| crystal | symmetry | system | functional | remark | result |
|---|---|---|---|---|---|
| orthorhombic potassium tin tribromide | Pmc2$_{1}$, no. 26 | - | ML-HSE06 | - | predicted band-gap energy 2.5 eV |
| In$_{0.125}$Al$_{0.875}$As$_{0.125}$P$_{0.875}$/Ge$_{1-x}$Sn$_{x}$ (x = 0.03125) heterojunction grown on GaAs(110) | - | - | ML-HSE06+SOC | this method failed a lab check | valence band offset ΔE$_{v}$ (positive if lower in Ge$_{0.96875}$Sn$_{0.03125}$) -1.5 eV |
| Ti3Ir on Si(001) | - | - | ML-r2SCAN with HSE06 band edges | this method failed a lab check | Schottky barrier height for electrons 0.3 eV |
| double-layer BTeI | - | - | ML-r2SCAN+rVV10 | this method failed a lab check | work of adhesion (W$_{ad}$) 0.24 J/m2 |
| crystalline Zr3NbC4 on amorphous Al2O3 | - | - | ML-r2SCAN | a learned potential made the glass; this method failed a lab check | effective work function of the metal on the dielectric 4.1 eV |
| GdBiSc2O6 | P21/m | - | ML-HSE06, on the structure from r2SCAN | - | high-frequency dielectric constant (HSE06) 4.8 |
| orthorhombic Ge8 Pd15 Sr4 Ti5 | Imm2, no. 44 | - | ML-r2SCAN | - | ΔE$_{f}$ -0.7 eV/atom |
| Sc2Ni3B8Pt3 | P1 | - | ML-r2SCAN | - | bare plasma frequency ω$_{pl}$ 2.5 eV |
| a-Se-As-Sb (16 at.% As and 7 at.% Sb, balance Se) | - | - | ML-r2SCAN+rVV10 | a learned potential made the glass | formation energy E$_{f}$ 0.0 eV/atom |
| amorphous W75Si25 oxide | - | - | ML-r2SCAN with HSE06's shift | a learned potential made the glass; this method failed a lab check | predicted E$_{g}$ (Tauc) 4.1 eV |
| N impurity in Ru at T = 650 K | - | - | ML-r2SCAN | - | segregation free energy at grain boundaries (ΔF$_{seg}$) -1.1 eV |
| rhombohedral Ag1 F6 Ra1 | R$\bar{3}$m, no. 166 | V$_{Ag}^{0}$ defect, silver chemical potential at its upper limit | ML-r2SCAN | - | formation energy E$_{f}$ 6.9 eV |